Surrogate-model predictions

## hexagonal MoC(11-20) on orthorhombic Si2N2O(010)
ML-predicted r²SCAN+rVV10 results
remark: this method failed a lab check: work of separation
work of separation (WoS): 3.54 J/m2

## Pt(001) on Ta-ended Ta2N(0001) (ε-Fe2N structure)
ML-predicted r²SCAN+rVV10 results
remark: this method has passed no lab check, and failed one on pairs that react
interfacial cleavage energy: 7.04 J/m2

## P4/mmm CuAu(110) on Fm-3m Ca(111)
ML-predicted r²SCAN+rVV10 results
work of separation (WoS): 2.62 J/m2

## C49 ZrSi2(001) on cubic ZrB12(100)
ML-predicted r²SCAN+rVV10 results
work of separation (WoS): 2.64 J/m2

## tetragonal CoSn2(110) on hexagonal ZrNi3(10-10)
ML-predicted r²SCAN+rVV10 results
work of separation (WoS): 3.33 J/m2

## Zr(0001) on N-ended Ta2N(0001) (ε-Fe2N structure)
ML-predicted r²SCAN+rVV10 results
remark: this method has passed no lab check, and failed one on pairs that react
interfacial cleavage energy: 4.64 J/m2

## tetragonal PbTiO3(100) on trigonal Se(10-10)
ML-predicted r²SCAN+rVV10 results
work of separation (WoS): 0.41 J/m2

## hexagonal Co(10-10) on trigonal CaO2H2(0001)
ML-predicted r²SCAN+rVV10 results
remark: this method failed a lab check: work of separation
work of separation (WoS): 0.4 J/m2

## fcc Cu(111) on anti-K2NiF4-type Ca4Bi2O(001)
ML-predicted r²SCAN+rVV10 results
remark: this method failed a lab check: work of separation
work of separation (WoS): 1.28 J/m2

## P63/mmc Nb2GaC(0001) on Pm-3m RuAl(100)
ML-predicted r²SCAN+rVV10 results
work of separation (WoS): 6.14 J/m2

## hexagonal Na3As(0001) on half-Heusler YNiSb(110)
ML-predicted r²SCAN+rVV10 results
work of separation (WoS): 1 J/m2

## D8m W5Si3(101) on B2 NdCd(111)
ML-predicted r²SCAN+rVV10 results
work of separation (WoS): 3.19 J/m2

## cubic Pd13Te3(111) on tetragonal NbRu(111)
ML-predicted r²SCAN+rVV10 results
work of separation (WoS): 4.81 J/m2

## rutile-type IrO2(110) on cubic RbI(100)
ML-predicted r²SCAN+rVV10 results
remark: this method failed a lab check: work of separation
work of separation (WoS): 0.8 J/m2

## hexagonal InN(11-20) on B1 KF(100)
ML-predicted r²SCAN+rVV10 results
work of separation (WoS): 0.44 J/m2

## monoclinic TiS3(001) on trigonal CaZn2As2(10-11)
ML-predicted r²SCAN+rVV10 results
work of separation (WoS): 0.45 J/m2

## P63/mmc Ti(0001) on P-3m1 SiTe2(10-10)
ML-predicted r²SCAN+rVV10 results
work of separation (WoS): 2.87 J/m2

## tetragonal PbTiO3(100) on orthorhombic ThSe2(100)
ML-predicted r²SCAN+rVV10 results
work of separation (WoS): 0.45 J/m2

## Pm-3m YbIn(100) on I4/mmm In(101)
ML-predicted r²SCAN+rVV10 results
work of separation (WoS): 1.7 J/m2

## CaO(001) (rock salt structure) covered by Pt(111)
ML-predicted r²SCAN+rVV10 results
remark: this method failed a lab check: a work of adhesion's change between two substrates
interfacial cleavage energy: 1.18 J/m2

## P6/mmm YB2(10-10) on F-43m BN(110)
ML-predicted r²SCAN+rVV10 results
remark: this method failed a lab check: work of separation
work of separation (WoS): 2.72 J/m2

## tetragonal CoSn2(101) on orthorhombic Pd7Se4(010)
ML-predicted r²SCAN+rVV10 results
work of separation (WoS): 2.15 J/m2

## α-Bi2Ti4O11(20-1) on rhombohedral Th3N4(0001)
ML-predicted r²SCAN+rVV10 results
work of separation (WoS): 1.24 J/m2

## SiC(110) (zinc blende structure) covered by Hf(0001)
ML-predicted r²SCAN+rVV10 results
remark: this method failed its lab check
interfacial cleavage energy: 4.1 J/m2